Properties predicted by machine learning for real and hypothetical materials (not calculations):

KSi2P3 (No. 15) by ML-r²SCAN -> effective mass of electrons 0.45 m_0
NbTh13SrS13 (No. 3) by ML-r²SCAN -> predicted bandgap energy 0.00 eV